Q: What does ML-DFT-r2SCAN give for Co5Mg4 (P-1, #2)?
A: The Drude plasma energy ħΩ_p is 4.34 eV.

Task: estimate the ML-DFT-r2SCAN result for MgYMn4 (F-43m).
Answer: Drude plasma energy ħΩ_p 1.92 eV

Q: What does ML-DFT-r2SCAN give for Ti2InO2 (P-6m2, #187)?
A: The Drude plasma frequency calculated with r2SCAN is 3.85 eV.

Task: estimate the ML-DFT-r2SCAN result for Y4Mg18Pa3Ta4Ag6 (P-3m1).
Answer: Drude plasma energy ħΩ_p 2.09 eV

Q: What does ML-DFT-r2SCAN give for Li2IrIn8 (P4/mmm, #123)?
A: The Drude plasma energy ħΩ_p is 5.41 eV.

Task: estimate the ML-DFT-r2SCAN result for V2Ru5Ir (Amm2, #38).
Answer: Drude plasma energy ħΩ_p 4.94 eV

Q: What does ML-DFT-r2SCAN give for Fe8Ga2Al (Immm)?
A: The Drude plasma energy ħΩ_p is 4.64 eV.

Task: estimate the ML-DFT-r2SCAN result for Tm4ZnSiB2 (P-6m2, #187).
Answer: Drude plasma energy ħΩ_p 3.42 eV

Q: What does ML-DFT-r2SCAN give for NiRh4Ga5 (P4/mmm, #123)?
A: The Drude plasma energy ħΩ_p is 4.59 eV.

Q: What does ML-DFT-r2SCAN give for Yb3Ir3Ga8 (Immm, #71)?
A: The Drude plasma energy ħΩ_p is 2.69 eV.

Task: estimate the ML-DFT-r2SCAN result for Hf4Ir7Ge6 (Im-3m, #229).
Answer: Drude plasma energy ħΩ_p 2.14 eV

Q: What does ML-DFT-r2SCAN give for RhPt2Zn3 (P4/mmm, #123)?
A: The Drude plasma energy ħΩ_p is 6.00 eV.

Task: estimate the ML-DFT-r2SCAN result for Sc4NiCu (Cmmm).
Answer: Drude plasma energy ħΩ_p 3.26 eV

Task: estimate the ML-DFT-r2SCAN result for CaLaY2Fe (P-1, #2).
Answer: Drude plasma energy ħΩ_p 1.64 eV

Q: What does ML-DFT-r2SCAN give for Co3SnSi (Amm2)?
A: The Drude plasma energy ħΩ_p is 2.86 eV.

Q: What does ML-r²SCAN+rVV10 give for PdSnSe (Pca21, #29)?
A: The Drude plasma energy ħΩ_p is 0.68 eV.